{"formula": "Pb2Bi2Te4S", "sg": "No. 164", "xc": "ML-r2SCAN+rVV10", "estimated bandgap [eV]": 0.74}
{"formula": "InAsP (31.25% P)/Al0.6875Ga0.3125As0.625Sb0.375 heterojunction grown on ZnSe(001)", "xc": "ML-HSE06 + SOC", "remark": "this method failed a lab check", "barrier height for holes going from InAs0.6875P0.3125 to Al0.6875Ga0.3125As0.625Sb0.375 [eV]": -0.10}